HoZnCd2Rh3O9 in C2, at 300 K by ML-r²SCAN -> lattice thermal diffusivity (D_lat) 2.87 mm²/s